Estimates for ideal, clean interfaces

formula & functional & remark & work of separation W_sep [J m-2] \\
\hline
Os(0001)/Ni2Si(101) stack & estimated r²SCAN+rVV10 & this method has passed no lab check, and failed one on pairs that react & 4.79 \\
β-TeO3(01-12)/orthorhombic SrCO3(101) stack & estimated r²SCAN+rVV10 & - & 1.23 \\
rhombohedral YI3(0001)/monoclinic PbTi3O7(001) stack & estimated r²SCAN+rVV10 & - & 0.27 \\
B2 TbMg(111)/trigonal HfS2(0001) stack & estimated r²SCAN+rVV10 & this method failed a lab check: work of separation & 1.87 \\
cubic ZrMo2(110)/hexagonal Ti2GaC(0001) stack & estimated r²SCAN+rVV10 & - & 3.93 \\
orthorhombic RuB2(100)/hexagonal Ni3N(10-11) stack & estimated r²SCAN+rVV10 & - & 4.53 \\
cubic LaSe(100)/orthorhombic Hf3AlN(001) stack & estimated r²SCAN+rVV10 & - & 1.52 \\
Pd(111)/Sn-terminated SrSnO3(010) stack & estimated r²SCAN+rVV10 & this method failed a lab check: a work of adhesion's change between two substrates & 1.8 \\
R-3m Ti5Al2C3(0001) on I4/mmm MoSi2(001) & estimated r²SCAN+rVV10 & - & 4.39 \\
cubic LaTe(100)/orthorhombic antiperovskite Ba3GeO(010) stack & estimated r²SCAN+rVV10 & this method failed a lab check: work of separation & 0.64 \\
cubic DyH2(111)/tetragonal FePt(001) stack & estimated r²SCAN+rVV10 & - & 2.76 \\
fcc Al(111)/cubic BeSe(110) stack & estimated r²SCAN+rVV10 & this method failed a lab check: work of separation & 0.3 \\
Au(111)/diamond-structured C(111) stack & estimated r²SCAN+rVV10 & this method failed its lab check & 0.77 \\
cubic CaO(100)/stannite Ag2ZnSnS4(001) stack & estimated r²SCAN+rVV10 & - & 0.72 \\
cubic YP(100)/L12 NbRh3(100) stack & estimated r²SCAN+rVV10 & - & 3.6 \\
tetragonal TiAlN2(001) [rock salt (100)]/hexagonal InN(10-10) stack & estimated r²SCAN+rVV10 & this method failed a lab check: work of separation & 2.5 \\